Estimates from a network trained on simulations for materials that may not exist:

When a-Si28.3Y10O42N19.7 is calculated with ML-DFT-r2SCAN (remark: a learned potential made the glass), the estimated gap with tail states is 3.64 eV.